Estimates only: a machine-learned model predicted what each named method would give, and no value below is a calculation or measurement. Some random noise has been added.

The short answer is that the surrogate r2SCAN segregation energy per atom (most stable interface position minus a position inside the semiconductor) for the ZrGe2 (C49)/Ge(001) interface with one Se atom in place of a host Ge atom (remark: an idealized interface) is about -2.7 eV.
Turning to the Bi_Ge substitutional defect at the interface between TaC and Ge(110) (remark: an idealized interface), the surrogate r2SCAN segregation energy (final minus initial energy as the dopant leaves the semiconductor interior for the best interface site) amounts to about -1.1 eV.
In the surrogate r2SCAN description of the Rh/Ge(001) interface with Sb on the Ge sublattice (remark: an idealized interface), the dopant segregation energy (positive if the dopant prefers the semiconductor interior to every interface site) is -1.4 eV.
When one Li atom in an interstitial position at the interface that Si(001) forms with amorphous Sc0.9Hf0.1O1.55 (remark: an idealized interface; a learned potential made the glass) is treated with surrogate r2SCAN, the segregation energy (dopant energy at the best interface site minus that inside the semiconductor) is about -2.0 eV.
The surrogate r2SCAN prediction for the dopant segregation energy of Rh on Si(111) with a substitutional Sn atom at the interface (remark: an idealized interface) is 0.0 eV.
Modelling interstitial N sitting between the Sc2Pt (relaxed from COD 2106085) film and the Si(001) surface (remark: an idealized interface) with surrogate r2SCAN, one finds that the segregation energy (negative when the best interface site is more stable than a site inside the semiconductor) is -3.02 eV.
Note on an extra Nb atom between lattice sites located at the Si(111)/YCu2 boundary (remark: an idealized interface): interfacial dopant segregation energy with surrogate r2SCAN is -1.8 eV.
In surrogate r2SCAN, the segregation energy per dopant atom associated with an interstitial Co atom placed at the Sc5Sn3-on-Si(001) interface (remark: an idealized interface) is -1.8 eV.
For the amorphous TaYO4/Si(001) heterointerface hosting substitutional P (remark: an idealized interface; a learned potential made the glass), the interfacial dopant segregation energy at the surrogate r2SCAN level of theory is -0.14 eV.
The solute segregation energy (energy with the dopant at its preferred interface site less that with it in the semiconductor) obtained with surrogate r2SCAN for Si on the Ge sublattice sitting between the Ca2In film and the Ge(110) surface (remark: an idealized interface) is 0.0 eV.
Question: For Gd3Si5 on Ge(001) with the O_i defect at the interface (remark: an idealized interface), what is the best-site segregation energy in surrogate r2SCAN? Answer: -3.1 eV.
Surrogate r2SCAN | the S_i defect at the boundary between Si(110) and a film of GdSi (remark: an idealized interface) | bulk-to-interface segregation energy | about -4.7 eV
Estimated interface segregation energy (referenced to the dopant inside the semiconductor, negative if the best interface site attracts it) for substitutional Mg located at the Si(001)/amorphous Al0.6Ti0.4O1.7 boundary (remark: an idealized interface; a learned potential made the glass) (surrogate r2SCAN): about -1.5 eV.
Surrogate r2SCAN predicts the bulk-to-interface segregation energy for a single F interstitial at the interface that Ge(110) forms with VSi2 (remark: an idealized interface) to be about -0.9 eV.
In the case of substitutional P at the interface that Si(001) forms with PtGe (remark: an idealized interface), the best-site segregation energy (interface minus semiconductor interior) from surrogate r2SCAN is -0.67 eV.
The surrogate r2SCAN prediction for the interfacial dopant segregation energy of one Ni atom in an interstitial position at the boundary between Si(111) and a film of Ta2AlC (MAX phase) (remark: an idealized interface) is about -2.17 eV.
